Surrogate-model predictions for known or invented materials (not calculations)

We ran ML-r2SCAN+rVV10 on Ca₅P₆Sn₂ in P1, No. 1 and found that its specific heat capacity at constant volume c_V (T = 298 K) is 0.48 J g⁻¹ K⁻¹.

We ran ML-DFT-r2SCAN on GeHf₃O₈ in P2, No. 3 (at T = 300 K) and found that its heat-capacity-weighted anharmonic linewidth (% of frequency) is 1.9.

When AlLa₄Se₃ in Pm3̄m, No. 221 is calculated with ML-r2SCAN+rVV10, the energy of the lowest plasmon mode is 12 eV.

We ran ML-DFT-r2SCAN on Co₃Mg₈Mn₆Ti₈ in Imm2, No. 44 and found that its T_CW is 697 K.